Q: What does ML-r²SCAN give for Sr2AuRuO6 (P21/c)?
A: The vibrational free energy (50 K) is 53.9 meV/atom.

Task: estimate the ML-r2SCAN+rVV10 result for BeCd2Te3 (Cc, no. 9).
Answer: vibrational free energy (50 K) 27.1 meV/atom

Task: estimate the ML-r2SCAN+rVV10 result for Ag2GeHgSSe3 (Cm, no. 8).
Answer: vibrational free energy (50 K) 22.3 meV/atom

Task: estimate the ML-r²SCAN result for MgBiVO5 (C2).
Answer: vibrational free energy (50 K) 68.1 meV/atom

Task: estimate the ML-r2SCAN+rVV10 result for ordered Cs0.5K0.5CaBr3 (P-1, no. 2).
Answer: vibrational free energy (50 K) 16.7 meV/atom

Task: estimate the ML-r²SCAN result for ordered CuIn0.5Al0.5Se1.5Te0.5 (P1, no. 1).
Answer: vibrational free energy (50 K) 27.7 meV/atom

Q: What does ML-r²SCAN give for AlAs2H2Na3O9 (C2/m, no. 12)?
A: The vibrational free energy (50 K) is 100.0 meV/atom.

Q: What does ML-r²SCAN give for Ba2F6Sr (I4/mmm, no. 139)?
A: The vibrational free energy (50 K) is 35.2 meV/atom.